Estimates from a network trained on simulations for known or invented materials (not first-principles results)

monolayer ZrS2 on CoSi2(110) by ML-r2SCAN+rVV10 with HSE06 band edges (remark: this method failed a lab check) -> electron barrier 0.4 eV
GaSe monolayer supported on TiC(100) by ML-r2SCAN+rVV10 with HSE06 band edges (remark: this method failed a lab check) -> electron barrier 1.0 eV
SnS monolayer supported on Td-WTe₂ by ML-r2SCAN+rVV10 with HSE06 band edges (remark: this method failed a lab check) -> electron barrier 1.6 eV
monolayer antimonene on V(110) by ML-r2SCAN+rVV10 with HSE06 band edges (remark: this method failed a lab check) -> electron barrier 0.8 eV
HfS₂ monolayer supported on Sn(100) by ML-r2SCAN+rVV10 with HSE06 band edges (remark: this method failed a lab check) -> electron barrier 0.3 eV
PtTe₂ monolayer supported on CoSi₂(111) by ML-r2SCAN+rVV10 with HSE06 band edges (remark: this method failed a lab check) -> electron barrier 0.9 eV
HfS₂ monolayer supported on Ag(110) by ML-r2SCAN+rVV10 with HSE06 band edges (remark: this method failed a lab check) -> electron barrier 0.2 eV
MoSSe monolayer (S side down) supported on Ir(111) by ML-r2SCAN+rVV10 with HSE06 band edges (remark: this method failed a lab check) -> electron barrier 0.7 eV
BiOI monolayer supported on Cu₃Au(111) by ML-r2SCAN+rVV10 with HSE06 band edges (remark: this method failed a lab check) -> electron barrier -0.5 eV
TiS₃ monolayer supported on AuIn₂(111) by ML-r2SCAN+rVV10 with HSE06 band edges (remark: this method failed a lab check) -> electron barrier 0.2 eV
monolayer ZrNCl on TaSe2 by ML-r2SCAN+rVV10 with HSE06 band edges (remark: this method failed a lab check) -> electron barrier 1.0 eV
MoS₂ monolayer supported on graphite by ML-r2SCAN+rVV10 with HSE06 band edges (remark: this method failed a lab check) -> electron barrier 0.4 eV